Values estimated by a neural network for known or invented materials

Task: estimate the ML-r2SCAN+rVV10 with HSE06 band edges result for monolayer h-BN on PtTe2 (remark: this method failed a lab check).
Answer: n-type Schottky barrier height 3.18 eV

Task: estimate the ML-r2SCAN result for RaB2O4 (Pbcn).
Answer: mean linear CTE at room temperature 12.3 10⁻⁶/K

Task: estimate the ML-r2SCAN result for Ge₅PY₈ (P2/m, #10).
Answer: modulus of rigidity 44.8 GPa

Task: estimate the ML-r2SCAN result for a (101̄2)-oriented SiTa₂Tc₃ surface (P6₃/mmc, #194).
Answer: work function φ 4.20 eV

Task: estimate the ML-r2SCAN+rVV10 result for ClF₇Ge₇N₄ (P2₁/c, #14).
Answer: effective mass (holes) 2.39 m0

Q: What does ML-r2SCAN give for BSnY₃ (Pm3̄m, #221)?
A: The plasma energy is 1.50 eV.

Q: What does ML-r2SCAN+rVV10 with HSE06 band edges give for F-43m TiCoSb(110) on C2/m Al2O3(100)?
A: The E_v(TiCoSb) - E_v(Al₂O₃) is 3.68 eV.

Task: estimate the ML-r2SCAN+rVV10 result for amorphous In76Hf14W10 oxide (remark: a learned potential made the glass).
Answer: ΔE_form -2.15 eV/atom

Q: What does ML-HSE06 give for GaLaN (R3̄m, #166)?
A: The estimated E_gap is 0.00 eV.

Q: What does ML-r2SCAN+rVV10 with HSE06 band edges give for a cubic gold(111)/tetragonal zinc antimonate (100) stack (remark: this method failed a lab check)?
A: The n-type Schottky barrier height is -0.11 eV.

Task: estimate the ML-r2SCAN+U result for CrGd₂O₆ (P1̄, #2).
Answer: E_form -2.94 eV/atom

Task: estimate the ML-r2SCAN result for EuF₄Fr₂ (I4/mmm, #139).
Answer: modulus of rigidity 12.6 GPa

Task: estimate the ML-r2SCAN result for Br₄CaCs₂ (Pbam, #55).
Answer: high-frequency dielectric constant ε_∞ (r2SCAN) 2.75

Task: estimate the ML-r2SCAN result for Cu₂STe₂Zr (C2/m, #12) (remark: without LO-TO splitting).
Answer: maximum zone-center phonon frequency (no LO-TO splitting) 321 cm-1

Q: What does ML-HSE06 give for a (101̄)-oriented H₈C₇SN₂O surface (C2, #5) (from the bulk band edges)?
A: The VBM depth below vacuum is 5.83 eV.

Q: What does ML-PBEsol give for a (001)-oriented FeB-type GeZr surface?
A: The work function φ is 3.81 eV.

Task: estimate the ML-r2SCAN+rVV10 result for Ge₄₃As₁₄Te₂₃Se₂₀ glass (remark: a learned potential made the glass).
Answer: ΔE_form 0.01 eV/atom

Task: estimate the ML-r2SCAN+rVV10 with HSE06 band edges result for a cubic nickel(100)/cubic silicon(111) stack (remark: this method failed a lab check).
Answer: n-type Schottky barrier height 0.59 eV

Task: estimate the ML-r2SCAN with HSE06 band edges result for a tellurium self-interstitial in STe₄Zn₅ (R3m, #160) (remark: further charges may be stable).
Answer: transition level ε(+1/0) measured from the VBM 0.10 eV

Q: What does ML-r2SCAN+rVV10, quasi-harmonic to first order give for Ba₆Hf₄MgN₄Th₃ (Pccm, #49)?
A: The average linear CTE at room temperature (r2SCAN) is 11.4 10⁻⁶/K.

Q: What does ML-r2SCAN give for Au₂In₃Mo₂S₁₁Sc (Cmm2, #35)?
A: The E_form is -0.78 eV/atom.

Q: What does an ML model of a dielectric-dependent hybrid + SOC give for the potassium niobate–lanthanum aluminate heterointerface, coherently strained to (001)-oriented Ba₀.₅Sr₀.₅TiO₃ (remark: this method failed a lab check)?
A: The E_v(KNbO₃) - E_v(LaAlO₃) is -0.02 eV.

Task: estimate the ML-HSE06 result for Rb2CuFCl3 (Aea2).
Answer: estimated E_gap 3.50 eV

Task: estimate the ML-r2SCAN result for Ca₂In₃Pd₂Zn (Cm, #8).
Answer: bulk elastic modulus 63 GPa

Task: estimate the ML-HSE06 result for Ba₂GdNbO₆ (Fm3̄m, #225).
Answer: optical permittivity ε_opt 4.22

Task: estimate the ML-r2SCAN+rVV10 result for amorphous Mg39N38P23 oxide (remark: a learned potential made the glass).
Answer: ΔE_form -2.25 eV/atom

Q: What does ML-r2SCAN with HSE06 band edges give for a vacant copper site in CuO₄Sc₂ (P2/c, #13) (growth conditions most conducive to defect formation) (remark: further charges may be stable)?
A: The ΔH_f (E_F = E_VBM + E_g/2) is 1.32 eV.

Task: estimate the ML-r2SCAN result for a titanium carbide contact on diamond(100).
Answer: γ_int 3.82 J/m²

Q: What does ML-r2SCAN and r2SCAN+rVV10 give for MoO2F2 (Cmcm)?
A: The static ε_r is 7.5.

Task: estimate the ML-r2SCAN result for amorphous Fe71Ti10Zr19 (remark: a learned potential made the glass).
Answer: ΔE_form 0.04 eV/atom

Task: estimate the ML-r2SCAN result for GeZr₇ (Pm3̄, #200).
Answer: estimated E_gap 0.00 eV

Q: What does ML-r2SCAN+rVV10 give for cubic cobalt disilicide (111) on a rhombohedral cadmium cyanamide (011̄2) substrate (remark: this method failed a lab check)?
A: The interfacial work of separation is 1.12 J/m².